# A fitted model's guesses for possibly hypothetical materials (not simulated directly)

Task: estimate the ML-r2SCAN+rVV10 result for amorphous Ta67Sr25Ti8 oxide (remark: a learned potential made the glass).
Answer: density 6.80 g/cm³

Task: estimate the ML-r2SCAN+rVV10 result for In19H13As [P-31m].
Answer: predicted band gap 0.00 eV

Q: What does ML-r2SCAN meta-GGA give for the Ni host with Se solute at T = 500 K?
A: The free energy of segregation to grain boundaries is -0.93 eV.

Task: estimate the ML-r2SCAN meta-GGA result for a-Se-Ge-Ni-S (27 at.% Ge, 18 at.% Ni and 18 at.% S, balance Se) (remark: a learned potential made the glass).
Answer: static dielectric constant 12.0

Task: estimate the ML-r2SCAN and r2SCAN+rVV10 result for Zn3B2Te6 [R3].
Answer: static dielectric constant 9.9

Task: estimate the ML-r2SCAN meta-GGA result for LiY3GeS7 [P6_3].
Answer: hole mass 1.25 m_e

Task: estimate the ML-r2SCAN with HSE06's shift result for amorphous tin silicon tungsten oxide (Sn0.59Si0.22W0.19O2.19) (remark: a learned potential made the glass; this method failed a lab check).
Answer: predicted Tauc gap 3.66 eV

Q: What does ML-r2SCAN+rVV10 give for the (001) surface of Ta42Ti6CuNi7 [C2/m]?
A: The work function is 4.06 eV.

Q: What does ML-r2SCAN meta-GGA give for NaMg(GeO3)(OH) [Pc]?
A: The mean electron effective mass is 0.44 electron masses.

Q: What does an ML model of the study of adsorption in HSE06 (starting from r2SCAN's structures) give for a (20-1)-oriented surface of Zn3AuGe3 [C2/m]?
A: The adsorption energy of O by HSE06 is 0.49 eV.

Q: What does ML-HSE06 hybrid DFT give for Si-site Al in SrCaSi [Pnma] (remark: further charges may be stable)?
A: The transition level above valence band (0/-1) is 0.54 eV.

Q: What does ML-r2SCAN+rVV10 give for amorphous Si39B34Al17Zn10 oxide (remark: a learned potential made the glass)?
A: The Young's modulus is 54 GPa.

Task: estimate the ML-r2SCAN+rVV10 result for SiN2 [Pbam] (remark: without LO-TO splitting).
Answer: highest zone-center phonon frequency 1119 cm⁻¹

Q: What does ML-r2SCAN meta-GGA give for amorphous Fe85B8P7 (remark: a learned potential made the glass)?
A: The formation energy is 0.02 eV/atom.

Task: estimate the ML-HSE06 + spin-orbit coupling result for the In0.0625Al0.9375As/GaAs0.625Sb0.375 heterojunction (substrate: GaAs(001)) (remark: this method failed a lab check).
Answer: electron barrier from the first layer into the second 0.01 eV

Q: What does ML-r2SCAN+rVV10, without spin-orbit coupling, over all directions give for Li2IrAgH6 [P-3m1]?
A: The mean electron effective mass is 0.53 electron masses.